Surrogate-model predictions

| crystal | symmetry | system | method | remark | result |
|---|---|---|---|---|---|
| wurtzite ZnO | - | interstitial Co beside Sn in place of one Zn atom | estimated HSE06 | shallow levels aren't counted | +4/+3 level relative to the VBM 0.55 eV |
| zinc-blende GaAs | F-43m | Zn on Ga's site next to interstitial F | surrogate HSE06 | - | binding energy, neutral complex from neutral partners 0.77 eV |